Task: estimate the ML-r2SCAN result for the Ru(Au) alloy at 650 K.
Answer: free energy of segregation to grain boundaries -0.70 eV

Q: What does ML-r2SCAN give for N in Ti at 700 K?
A: The free energy of segregation to grain boundaries is -0.05 eV.